Rough figures, taken from calculations and perturbed at random

At the approximate HSE06 level, Sn on interstitial sites, q = +2 in 4H-SiC shows a kinetic barrier to long-range diffusion (within the (0 0 1) plane) of 3.13 eV.

According to approximate r2SCAN, Al migration by the interstitial mechanism in Ge [Fd-3m] (diamond-cubic, charge +1) has a migration barrier (in all three dimensions) of 1.3 eV.

According to approximate r2SCAN, interstitial Cl in charge state -1 in zinc-blende ZnTe has a diffusion barrier (in all three dimensions) of 0.98 eV.

At the approximate HSE06 level, Mg_i(+2) in GeO2 [P3121] (α-quartz) shows an energy barrier for diffusion (excluding formation) (along [0 0 1]) of 0.19 eV.

At the approximate HSE06 level, the 0 state of Mn atom at an interstitial site in HfSiO4 [I41/amd] (zircon-type, unpaired electrons: 3) shows a kinetic barrier to long-range diffusion (along [0 0 1]) of 0.2 eV.